Surrogate-model predictions

quartz (SiO2) (P3221), extra N atom between lattice sites as a nearest neighbour of Ge on the Si sublattice / ML-predicted HSE06 / pair binding energy at total charge +2: 0.15 eV
wurtzite GaN (P63mc), Sc substituting for Ga beside Cl on the N site / ML-HSE06 / binding energy of the pair in charge state 0: 0.26 eV
monoclinic HfO2, K_i interstitial beside substitutional Sn on the Hf sublattice / ML-predicted HSE06 / binding energy for Sn_Hf(-2) + K_i(+1) → Sn_Hf–K_i(-1): 0.8 eV
beta-SiC, nearest-neighbor pair of interstitial hydrogen and copper on the carbon site / estimated HSE06 / binding energy associated with Cu_C(-1) + H_i(+1) → Cu_C–H_i(0): 1.98 eV
hexagonal La2O3 (P-3m1), Cr at an interstitial site as a nearest neighbour of Li at an interstitial site / ML-estimated HSE06 (remark: shallow levels aren't counted) / energy of the +3/+2 transition above the valence band top: 2.75 eV
rutile GeO2 (P42/mnm), one F atom in place of a host O atom paired with W at a site normally held by Ge at nearest-neighbour distance / ML-estimated HSE06 / fixed-charge binding energy for F_O(+1) + W_Ge(0) → F_O–W_Ge(+1): 0.25 eV
cubic diamond (C), substitutional Ag on the C sublattice next to a C vacancy / estimated HSE06 / energy lowering upon pairing, Ag_C(0) + v_C(0) → Ag_C–v_C(0): 9.26 eV
SiGe, ordered as zinc blende (the real alloy is random), Zn occupying one Si site adjacent to Sn on the Ge sublattice / surrogate HSE06 / binding energy, neutral complex from neutral partners: 0.21 eV
zinc-blende AlAs, P on the As site paired with a As vacancy, q = -1 / surrogate r2SCAN / hopping barrier for long-range diffusion: 2.5 eV
Al2O3, C_O-V_O pair in charge state +2, corundum / surrogate HSE06 / activation energy for migration: 2.58 eV
BN (F-43m), Hf on B's site next to Sr on B's site / ML-predicted HSE06 (remark: shallow levels aren't counted) / energy of the -1/-2 transition below the conduction band bottom: 0.13 eV
Ge (Fd-3m), Fe interstitial, q = +2, diamond-cubic / estimated HSE06 / activation energy for migration: 0.5 eV